Estimated by a model fitted to DFT

According to estimated HSE06, interstitial Zr atoms, q = +1 in zinc-blende ZnTe has a migration barrier of 1.64 eV. According to ML-estimated HSE06, Cu on Zr's site next to Sr on Zr's site in Hf0.5Zr0.5O2 in hafnia's polar orthorhombic form, with Hf and Zr in alternate (001) planes has a neutral binding energy of 1.36 eV. According to ML-HSE06, C occupying one N site and a single P atom replacing N side by side in orthorhombic Si2N2O has a reaction energy gain for C_N(+1) + P_N(+1) → C_N–P_N(+2) of 1.19 eV. At the ML-HSE06 level, the B_Mg-Cl_i complex in rock-salt MgO (remark: shallow levels aren't counted) shows a transition level above valence band (+2/+1) of 2.49 eV. According to ML-estimated HSE06, As on O's site next to Ta on Sn's site in rutile SnO2 [P42/mnm] (remark: shallow levels aren't counted) has a ε(+4/+2) measured down from the conduction band edge of 1.81 eV. According to ML-HSE06, the S_O-V_La pair in A-La2O3 (remark: shallow levels aren't counted) has a transition level for +5/+3 relative to the VBM of 1.3 eV. At the ML-predicted HSE06 level, a complex of the Sn_Zr substitutional defect and one Ba atom in place of a host Zr atom at nearest-neighbour separation in zircon, ZrSiO4 shows a binding energy for Ba_Zr(-2) + Sn_Zr(-2) → Ba_Zr–Sn_Zr(-4) of -0.98 eV. At the estimated HSE06 level, B on Hf's site next to Ca on Hf's site in monoclinic HfO2 [P21/c] (remark: shallow levels aren't counted) shows a E(-1/-3) − E_VBM of 1.92 eV. At the estimated HSE06 level, the nearest-neighbour configuration of one Hf atom in place of a host Si atom and the Br_O substitutional defect in alpha-quartz SiO2 [P3221] shows a binding energy at E_F = mid-gap of 0.54 eV. At the ML-predicted HSE06 level, Cd on Ga's site next to Zn on Ga's site in zinc-blende GaAs shows a binding energy evaluated at mid-gap of -0.3 eV. At the estimated HSE06 level, an extra, interstitial chromium atom beside phosphorus in place of one silicon atom in c-Si (remark: shallow levels aren't counted) shows a ε(+1/0) referenced to the valence band edge of 1.11 eV. According to surrogate HSE06, the Fe_Zn-H_i complex in wurtzite ZnO (remark: shallow levels aren't counted) has a charge transition level (+2/+1) below the conduction band minimum of 1.5 eV. At the ML-estimated HSE06 level, the Zn_C-O_i pair in 4H-SiC [P63mc] shows a E_B (neutral) of 1.6 eV. According to ML-estimated r2SCAN, the Sn interstitial with charge +2 in WS2 (bulk 2H) has a migration barrier of 1.44 eV. According to surrogate HSE06, the Ta_B substitutional defect and F substituting for N side by side in cubic BN (remark: shallow levels aren't counted) has a thermodynamic charge transition level (+2/+1) from the valence band of 2.89 eV. According to estimated HSE06, H at an interstitial site immediately neighbouring interstitial Be in litharge-type SnO has an energy gain upon Be_i(+2) + H_i(+1) → Be_i–H_i(+3) of -0.28 eV. According to ML-predicted HSE06, a complex of lanthanum at an aluminum site and an extra, interstitial chlorine atom in θ-Al2O3 has a fixed-charge binding energy (q = -1) of 0.69 eV. At the ML-estimated HSE06 level, the 1NN complex of a single Sr atom replacing Al with Mn at a site normally held by Al in wurtzite AlN shows a binding energy (positive if they attract) (Mn_Al(+1) + Sr_Al(0) → Mn_Al–Sr_Al(+1)) of 0.99 eV. According to ML-predicted r2SCAN, migration of interstitial K in CaF2 [Fm-3m] (fluorite-type, charge +1) has a migration barrier of 2 eV. At the ML-HSE06 level, C at a site normally held by O immediately neighbouring the Y-on-Ge substitution in rutile GeO2 shows an association energy for C_O(0) + Y_Ge(-1) → C_O–Y_Ge(-1) of -0.19 eV. According to estimated HSE06, Nb at a Zr site paired with a N atom at an interstitial site in monoclinic ZrO2 has a fixed-charge binding energy (q = +3) of -0.24 eV. At the ML-estimated r2SCAN level, substitutional As on the Ti sublattice diffusing with a Ti vacancy in TiC (rock-salt) shows a migration enthalpy of 4.91 eV. According to estimated HSE06, a Ca_Si substitution paired with Ti replacing a Si atom in beta-Si3N4 has a binding energy, neutral complex from neutral partners of 0.59 eV. At the ML-HSE06 level, Li on Be's site next to Sb on Be's site in wurtzite BeO (remark: shallow levels aren't counted) shows a thermodynamic -2/-4 level above the valence band of 9.42 eV. At the ML-estimated HSE06 level, the Cl_O-Zn_Ti pair in anatase TiO2 [I41/amd] shows a binding energy of the pair in charge state +1 of 1.39 eV. According to ML-estimated HSE06, a nearest-neighbor pair of Be on the Ti site and B replacing a Ti atom in tetragonal SrTiO3 [I4/mcm] has a binding energy of the neutral pair of 0.77 eV. According to ML-estimated r2SCAN, diffusion of nitrogen-site vanadium via nitrogen vacancies in rock-salt ZrN [Fm-3m] has a migration barrier of 3.83 eV. At the ML-estimated HSE06 level, carbon at a tungsten site paired with cadmium replacing a tungsten atom in 2H-WSe2 [P63/mmc] (remark: shallow levels aren't counted) shows a -2/-3 level, VBM-referenced of 1.33 eV. At the surrogate HSE06 level, a complex of a Mg_Si substitution and substitutional Y on the Si sublattice in HfSiO4 [I41/amd] shows a charge-neutral pair binding energy of 1.07 eV. According to estimated r2SCAN, interstitial fluorine diffusion in GaN [P63mc] (wurtzite, charge +1) has a rate-limiting migration barrier of 1.69 eV. At the ML-HSE06 level, Re on Sc's site next to interstitial F in bixbyite Sc2O3 shows a stabilization energy of the pair in Re_Sc(+3) + F_i(0) → Re_Sc–F_i(+3) of -0.02 eV. According to ML-predicted HSE06, a complex of Mo substituting for La and a H atom at an interstitial site in rhombohedral LaAlO3 [R-3c] has an association energy for Mo_La(-1) + H_i(-1) → Mo_La–H_i(-2) of 1.26 eV.